Estimated by a model fitted to DFT

Pm-3n Nb3Ge(100) on R-3m Pt3Te4(0001) was studied in ML-r2SCAN+rVV10, where its work of separation equals 2.17 J/m².

Within ML-r2SCAN+rVV10, a C54 RuAl2 (001)/orthorhombic InS (100) stack is found to have a work of separation of 1.12 J/m².

a cubic KZnF3 (110)/cubic CaO (100) stack was studied in ML-r2SCAN+rVV10, where its work of separation equals 0.84 J/m².

a cubic Fe (110)/tetragonal XeIF7 (001) stack was studied in ML-r2SCAN+rVV10 (remark: this method failed a lab check: work of separation), where its work of separation equals 0.95 J/m².

a cubic MgPd (100)/hexagonal CuScO2 (10-10) stack was studied in ML-r2SCAN+rVV10 (remark: this method failed a lab check: work of separation), where its work of separation equals 1.27 J/m².

P4/mmm CoPt(001) on I4/mcm TlInSe2(100) was studied in ML-r2SCAN+rVV10 (remark: this method failed a lab check: work of separation), where its work of separation equals 1.89 J/m².

P-3m1 Sb2Te(0001) on Fd-3m Si(111) was studied in ML-r2SCAN+rVV10 (remark: this method failed a lab check: work of separation), where its work of separation equals 1.23 J/m².

a tetragonal CuAu (101)/cubic HfW2 (111) stack was studied in ML-r2SCAN+rVV10, where its work of separation equals 4.02 J/m².

Within ML-r2SCAN+rVV10, a tetragonal Sr2TiO4 (001)/orthorhombic SiSe2 (010) stack is found to have a work of separation of 0.26 J/m².

a hexagonal Be (0001)/H-phase Ti2AlN (0001) stack was studied in ML-r2SCAN+rVV10, where its work of separation equals 4.61 J/m².

a MAX-phase V2GaC (0001)/trigonal Mg4Ta2O9 (0001) stack was studied in ML-r2SCAN+rVV10 (remark: this method failed a lab check: work of separation), where its work of separation equals 2.65 J/m².

Within ML-r2SCAN+rVV10, a rhombohedral LaSb5O12 (10-14)/rhombohedral RbDyO2 (10-14) stack is found to have a work of separation of 1.04 J/m².

a tetragonal FePt (001)/AlB2-type ThNi2 (10-10) stack was studied in ML-r2SCAN+rVV10, where its work of separation equals 4.66 J/m².

Within ML-r2SCAN+rVV10, Pmmn RuB2(001) on P63/mmc Pm(0001) is found to have a work of separation of 3.54 J/m².

a cubic VN (100)/cubic AuZn (100) stack was studied in ML-r2SCAN+rVV10, where its work of separation equals 1.49 J/m².

Within ML-r2SCAN+rVV10, a tetragonal CoGa3 (001)/rhombohedral Ni3Se2 (10-11) stack is found to have a work of separation of 1.92 J/m².